Q: What does ML-r2SCAN meta-GGA give for GdCoSn (Pnma)?
A: The enthalpy of formation is -0.5 eV atom⁻¹.

Q: What does ML-r2SCAN meta-GGA give for CuNi(SeO4)2 (R-3, #148)?
A: The effective hole mass is 6 m_0.

Task: estimate the ML-r2SCAN meta-GGA result for In4SnO8 (R3m, #160).
Answer: r2SCAN electronic dielectric constant 4.1

Q: What does ML-r2SCAN+rVV10 with HSE06 band edges give for O on P's site in MgSiP2 (P-4m2) (remark: further charges may be stable)?
A: The (+1/0) level relative to the valence band maximum is 1.0 eV.

Task: estimate the ML-r2SCAN with HSE06 band edges result for Ni vacancy in MgNi2Pd2RhF18 (Cm) (in the growth that favours it most) (remark: further charges may be stable).
Answer: formation energy (EF = Eg/2) 2.6 eV

Task: estimate the ML-r2SCAN meta-GGA result for Zn6Mn5Bi2SiN14 (P1, #1).
Answer: predicted band gap 0.0 eV

Q: What does ML-r2SCAN meta-GGA give for HoNi4B (P6/mmm, #191)?
A: The electron-phonon resistivity at 300 K is 18 uOhm cm.

Task: estimate the ML-HSE06 hybrid DFT result for a tin dopant on an indium site (Sn_In) in Na3In4P2N3 (P21/c, #14) (remark: further charges may be stable).
Answer: (+1/0) level relative to the valence band maximum 1.2 eV

Task: estimate the ML-r2SCAN meta-GGA result for MgCuSeF (P4/nmm).
Answer: static dielectric constant κ 16

Q: What does ML-r2SCAN meta-GGA give for NaHg2O2Br (P6222)?
A: The average electron effective mass is 0.5 m_0.

Q: What does ML-r2SCAN meta-GGA give for a-Sc0.76B0.24O1.5 (remark: a learned potential made the glass)?
A: The low-frequency dielectric constant is 16.

Task: estimate the ML-HSE06 with spin–orbit coupling result for the junction between Zn0.875Mg0.125O and In0.25Al0.6875Ga0.0625N on a (0001) GaN substrate (remark: this method failed a lab check).
Answer: valence-band edge of Mg0.125Zn0.875O above that of In0.25Al0.6875Ga0.0625N 0.2 eV

Task: estimate the ML-r2SCAN and r2SCAN+rVV10 result for RbAl3Bi3Cl19 (P-1, #2).
Answer: static dielectric constant κ 8

Task: estimate the ML-r2SCAN meta-GGA result for NaTlS2 (Pna21).
Answer: enthalpy of formation -0.7 eV atom⁻¹

Q: What does ML-r2SCAN meta-GGA give for Cu3AlTe4 (P-43m, #215)?
A: The K0 is 55 GPa.

Task: estimate the ML-r2SCAN meta-GGA result for ZrTeS (Pnnm, #58).
Answer: r2SCAN electronic dielectric constant 12